Machine-learning estimates, not calculations

## m-HfO2, nearest-neighbour pair of a vacancy left by a missing Hf atom and an extra O atom between lattice sites
ML-predicted HSE06 results
remark: shallow levels aren't counted
thermodynamic charge transition level (-2/-4) from the valence band: 2.47 eV

## monoclinic ZrO2, interstitial Fe in the first coordination shell of the Re-on-Zr substitution
surrogate HSE06 results
remark: shallow levels aren't counted
location of ε(0/-1) above the valence band edge: 4.54 eV

## 3C-SiC, extra Fe atom between lattice sites directly beside a vacancy left by a missing C atom
ML-HSE06 results
remark: shallow levels aren't counted
transition level above valence band (+2/+1): 1.34 eV

## c-Si, pair made of a Te substitutional and the vanadium interstitial
surrogate HSE results
remark: shallow levels aren't counted
transition level ε(+1/0) measured from the VBM: 1.05 eV

## alpha-Al2O3 (space group R-3c), Ni on the Al site paired with Ta on the Al site
ML-estimated HSE06 results
remark: shallow levels aren't counted
transition level above valence band (-1/-2): 6.67 eV

## wurtzite AlN, first-neighbour pair formed by the Ca-on-Al substitution and Sn on the Al sublattice
ML-predicted HSE06 results
remark: shallow levels aren't counted
transition level above valence band (0/-2): 4.9 eV

## β-Ga2O3 (space group C2/m), nearest-neighbour pair of the Cl_O substitutional defect and B substituting for Ga
surrogate HSE06 results
remark: shallow levels aren't counted
thermodynamic +2/+1 level above the valence band: 0.13 eV